Surrogate-model predictions

Crystal & Functional & Remark & Work of separation [J/m²] \\
\hline
ζ-Fe2N-type W$_2$C (010)/orthorhombic Nb$_2$C (100) junction & surrogate r2SCAN+rVV10 & - & 5.13 \\
α-Ti$_3$AlC$_2$ (0001)/monoclinic Pd$_7$Se$_2$ (10$\bar{1}$) junction & surrogate r2SCAN+rVV10 & - & 4.64 \\
film of Cu (001) on Ca-terminated CaZrO$_3$ (010) (orthorhombic perovskite type) & surrogate r2SCAN+rVV10 & this method failed a lab check: a work of adhesion's change between two substrates & 1.11 \\
L12 ThRh$_3$ (111)/monoclinic ScAl$_3$N$_4$ (010) [wurtzite (11-20)] junction & surrogate r2SCAN+rVV10 & this method failed a lab check: work of separation & 2.24 \\